Estimates, from a fitted model

Columns: ML-estimated elastic constant C12 [GPa]; ML-estimated bulk modulus [GPa]; ML-estimated shear modulus [gigapascals]; ML-estimated enthalpy of formation from the elements [eV atom⁻¹]
Mo0.3Pd0.7 is 189 220 87 -0.08
F4 Gd1 Li1 is 52 78 33.4 -4.03
tetragonal Zr<sub>0.3311</sub>Y<sub>0.6149</sub>Fe<sub>3.934</sub>Al<sub>8</sub> [No. 139] is 38.0 130 81 -0.39
cubic Fe<sub>6.55</sub>Rh<sub>0.45</sub> [No. 225] is 132 160 75 0.00
Li1 Os1 is 117 160 78 -0.01
Fe1 Pb1 is 58 58 34.7 0.16
Ni<sub>0.72</sub>Zn<sub>0.28</sub>S is 72 100 35.6 -0.56
Ag1 Au1 P1 is 66 90 26.2 -0.03
Pd2SiO4 is 98 120 44.9 -1.66
Mg3 O12 Si3 Y2 is 90 140 75 -3.44
La<sub>1.89</sub>Sr<sub>0.11</sub>CuO<sub>4</sub> is 90 140 70 -2.94
hexagonal Mn1 Nd4 O1 Te6 [No. 186] is 39.4 54 26.1 -1.78
cubic KBr<sub>0.35</sub>Cl<sub>0.65</sub> [No. 225] is 7.3 18 8.9 -2.19
NbO4Pr is 57 130 51 -3.39
Al1 O4 V1 is 90 120 68 -2.80
O1 Os1 is 246 310 104 -0.50